Machine-learning estimates, not calculations

[ML-estimated HSE06] monoclinic gallium oxide, Ga_i-Mo_Ga: binding energy (positive if they attract) (between neutral defects) = 0.76 eV
[surrogate HSE06] hafnium oxide [Pca2_1, orthorhombic], Si_Hf-Sc_Hf: binding energy (positive if they attract) (between neutral defects) = 0.62 eV
[surrogate HSE06] diamond cubic silicon, Fe_i-Pd_Si: binding energy (positive if they attract) (Fermi level at mid-gap) = 0.82 eV
[ML-HSE06] MgO [Fm-3m], Ba on Mg's site next to Li on Mg's site: binding energy (positive if they attract) (Fermi level at the conduction band's bottom) = 0.31 eV
[ML-estimated HSE06] diamond-cubic germanium [Fd-3m, cubic], O_i-Lu_Ge: binding energy (positive if they attract) (Fermi level at mid-gap) = 0.5 eV
[ML-HSE06] w-aluminum nitride, Fe_i-Ge_Al: binding energy (positive if they attract) (between neutral defects) = 0.84 eV
[surrogate HSE06] 3C-silicon carbide, Be_i-P_Si: binding energy (positive if they attract) (between neutral defects) = 0.25 eV
[surrogate HSE06] alpha-gallium nitride, F_i-C_Ga: binding energy (positive if they attract) (C_Ga(+1) + F_i(+1) → C_Ga–F_i(+2)) = 1.43 eV
[ML-predicted HSE06] CuAu-type InGaAs2, Mg_In-Ag_Ga, atomically ordered alloy: binding energy (positive if they attract) (Fermi level at the conduction band's bottom) = -0.42 eV
[ML-predicted HSE06] zircon-type hafnium silicate, Zr_Si-C_Hf: binding energy (positive if they attract) (C_Hf(+2) + Zr_Si(0) → C_Hf–Zr_Si(+2)) = 1.34 eV
[ML-HSE06] β-silicon nitride, N_i-Ti_Si: binding energy (positive if they attract) (between neutral defects) = 0.82 eV
[surrogate HSE06] theta-Al2O3 [C2/m], Fe on Al's site next to Ta on Al's site: binding energy (positive if they attract) (Fe_Al(-1) + Ta_Al(-1) → Fe_Al–Ta_Al(-2)) = 0.61 eV
[surrogate HSE06] tetragonal germanium dioxide, Fe_Ge-C_Ge: binding energy (positive if they attract) (C_Ge(+1) + Fe_Ge(+1) → C_Ge–Fe_Ge(+2)) = 0.69 eV
[estimated HSE06] InGaZnO4 [P2/m], Sc on Zn's site next to a vacancy of Ga, an ordered alloy: binding energy (positive if they attract) (Sc_Zn(+1) + v_Ga(-2) → Sc_Zn–v_Ga(-1)) = 1.01 eV
[ML-estimated HSE06] carbon [Fd-3m, cubic], Cl_i-Al_C: binding energy (positive if they attract) (Al_C(-1) + Cl_i(+1) → Al_C–Cl_i(0)) = 2.12 eV
[ML-estimated HSE06] HZO [Pc, monoclinic], Zr_i-Y_Hf, atomically ordered alloy: binding energy (positive if they attract) (Fermi level at the conduction band's bottom) = 0.03 eV
[surrogate HSE06] anatase TiO2 [I41/amd], B on Ti's site next to P on O's site: binding energy (positive if they attract) (B_Ti(-1) + P_O(+5) → B_Ti–P_O(+4)) = 2.84 eV
[estimated HSE06] rutile tin dioxide [P4_2/mnm, tetragonal], Fe_i-Cu_i: binding energy (positive if they attract) (Fermi level at the valence band's top) = -1.76 eV
[ML-predicted HSE06] α-quartz silica, Li_i-Nb_Si: binding energy (positive if they attract) (Nb_Si(0) + Li_i(+1) → Nb_Si–Li_i(+1)) = 0.27 eV
[estimated HSE06] rhombohedral LaAlO3 [R-3c], As on O's site next to interstitial K: binding energy (positive if they attract) (between neutral defects) = 3.24 eV